Task: estimate the ML-DFT (r2SCAN) result for a Ca3Fe gate electrode on a-ZrO2 (remark: a learned potential made the glass).
Answer: unrelaxed work of separation 3.3 J/m²

Task: estimate the ML-DFT (r2SCAN) result for a PtSn gate electrode on a-SiO2 (remark: a learned potential made the glass).
Answer: unrelaxed work of separation 0.1 J/m²

Task: estimate the ML-DFT (r2SCAN) result for a Co gate electrode on a-HfO2 (remark: a learned potential made the glass).
Answer: unrelaxed work of separation 2.1 J/m²

Task: estimate the ML-DFT (r2SCAN) result for a BaCa gate electrode on a-HfO2 (remark: a learned potential made the glass).
Answer: unrelaxed work of separation 2.5 J/m²